Rough figures, taken from calculations and perturbed at random

According to approximate HSE06, C replacing an Al atom paired with a Ge_Al substitution in α-Al2O3 (remark: C_Al–Ge_Al(-3) has rearranged away from the named sites; the host may rearrange around C_Al–Ge_Al(-3); the host may rearrange around C_Al(-2)) has a binding energy of the pair in charge state -3 of 1.81 eV. At the approximate HSE06 level, Sr on Hf's site next to Sr on Hf's site in HfZrO4 (space group Pc) (an ordered alloy) (remark: Sr_Hf–Sr_Hf(-4) can rearrange into a lower defect) shows an association energy for Sr_Hf(-2) + Sr_Hf(-2) → Sr_Hf–Sr_Hf(-4) of -0.32 eV. At the approximate HSE06 level, the O monovacancy directly beside the Sr-on-La substitution in hexagonal La2O3 (space group P-3m1) shows a E_B (neutral) of 4.59 eV. According to approximate r2SCAN, the Mo interstitial [+3] in ZnO (space group P63mc) (wurtzite, unpaired electrons: 3) (remark: In r2SCAN a form with the displaced host atom further from the guest, or the host further rearranged, lies up to 0.2 eV below the lowest compact form) has a rate-limiting migration barrier (within the (0 0 1) plane) of 0.5 eV. According to approximate HSE06, an extra H atom between lattice sites directly beside C on the O sublattice in ferroelectric orthorhombic HfO2 (remark: the host may rearrange around C_O–H_i(+7); C_O–H_i(+7) may not be converged; C_O–H_i(+5) may not be converged) has a ε(+7/+5) above the valence band maximum of 2.01 eV. According to approximate r2SCAN, the +1 state of diffusing As interstitials in silicon (remark: In r2SCAN a form with the displaced host atom further from the guest, or the host further rearranged, lies up to 0.1 eV below the lowest compact form) has a rate-limiting migration barrier (in all three dimensions) of 0.29 eV. At the approximate HSE06 level, the first-neighbour pair formed by a single Si atom replacing C and O occupying one C site in 4H-SiC shows a binding energy (positive if they attract) (between neutral defects) of 1.57 eV. According to approximate HSE06, Sn in interstitial configuration, q = +2 in quartz-type GeO2 has a hopping barrier for long-range diffusion (along [0 0 1]) of 0.01 eV. At the approximate HSE06 level, a vacant O site beside Ca at a La site in rhombohedral LaAlO3 (space group R-3c) shows a binding energy (positive if they attract) (Ca_La(0) + v_O(+2) → Ca_La–v_O(+2)) of -0.06 eV. At the approximate HSE06 level, Sc on Al's site next to interstitial N in wurtzite AlN shows a transition level above valence band (0/-1) of 2.64 eV. According to approximate HSE06, B occupying one Mg site next to the V_O defect in MgO (space group Fm-3m) (remark: B_Mg–v_O can rearrange into a lower defect) has an energy lowering upon pairing, B_Mg(0) + v_O(0) → B_Mg–v_O(0) of 0.47 eV. According to approximate HSE06, P on the N sublattice as a nearest neighbour of the Cd-on-Ga substitution in wurtzite GaN (remark: Cd_Ga–P_N can rearrange into a lower defect) has an association energy for Cd_Ga(0) + P_N(0) → Cd_Ga–P_N(0) of 0.91 eV.